Values estimated by a neural network for real and hypothetical materials.

Compound, Symmetry, System, Functional, Remark, Result
amorphous SiO2/HfO2 with an oxide layer of Ge, -, -, ML-r²SCAN, a learned potential made the glass; this method failed a lab check; the HfO2 is largely crystalline, threshold voltage shift -0.060 V
amorphous 76SiO2·24PbO, -, -, ML-r2SCAN+rVV10, a learned potential made the glass, E-modulus 49.4 GPa
Fd-3m Ge(100) on P63/mmc YCuO2(10-10), -, -, ML-r2SCAN+rVV10 with HSE06 band edges, -, VBO (film − the substrate) 2.13 eV
Cu2Cr2O7, C2/c, (010) surface, ML-r²SCAN, -, E_surf 0.38 J/m^2
TiIn4Si3O14, P-1, "O migration by the vacancy mechanism, charge: -2, path: the easiest", ML-HSE06 on a learned potential's paths, -, migration energy ΔEm 0.96 eV
Sr4BaB3N6, "Im-3m, #229", -, ML-r²SCAN, -, shear modulus 31.3 GPa
K2PuBr5Cl, "I4mm, #107", -, ML-r2SCAN+rVV10, -, hole mass 2.14 m_0
Ta5Sn, Cmmm, (010) surface, ML-r²SCAN, -, work function Φ 4.50 eV